These calculated values have been blurred a little, so none is exact.

With exchange and correlation described by approximate PBE0, the (1+/0) donor level above the valence band for the Hf-C pair (Hf_Si–C_N) in beta-trisilicon tetranitride is about 1.4 eV.
If approximate HSE06 is used for the O-vacancy pair (O_i–V_Si) in zinc blende SiGe (chemically ordered alloy) (remark: v_Si–O_i(0) can rearrange into a lower defect; at or just beyond a band edge in HSE06), the resulting (1+/0) donor level above the valence band is about 0.0 eV.
In the approximate HSE06 description of the H-vacancy pair (H_i–V_Si) in zircon-type ZrSiO4 (remark: the host may rearrange around v_Si–H_i(+1); the host may rearrange around v_Si–H_i(0)), the (1+/0) donor level above the valence band is 1.94 eV.
With exchange and correlation described by approximate r2SCAN, the (2+/0) transition level above the valence band for an O-site vacancy (V_O) in monoclinic indium gallium zinc oxide (P2/m, chemically ordered alloy) is about 1.90 eV.
System: Sn on Hf's site next to interstitial O in monoclinic HfO2 (P21/c); functional: approximate HSE06; (0/2-) transition level above the valence band: about 2.49 eV.
The approximate HSE06 functional places the (1+/0) donor level above the valence band for the C-Sn pair (C_i–Sn_Si) in diamond cubic elemental silicon (Fd-3m) at about 0.3 eV.
This section concerns the N-N pair (N_B–N_B) in h-boron nitride (P63/mmc) (remark: the host may rearrange around N_B–N_B(-1)), whose (0/1-) acceptor level above the valence band in approximate PBE0 is 5.10 eV.
Our approximate PBE0 estimate of the (5+/4+) transition level above the valence band for O-site C (C_O) in β-gallia (remark: C_O(+5) may not be converged) is about 1.51 eV.
For a system consisting of the vacancy-S pair (V_Si–S_Si) in elemental silicon-I, the approximate HSE06 (0/1-) acceptor level above the valence band is 0.54 eV.
Based on approximate r2SCAN, the (2+/0) transition level above the valence band for Re on Mo's site next to interstitial H in 2H-MoS2 (P63/mmc) is estimated at about -0.49 eV.
For the (5+/4+) transition level above the valence band for the Nb-N pair (Nb_Hf–N_O) in monoclinic hafnium dioxide (remark: the host may rearrange around N_O–Nb_Hf(+4)), the approximate r2SCAN value is about -0.19 eV.
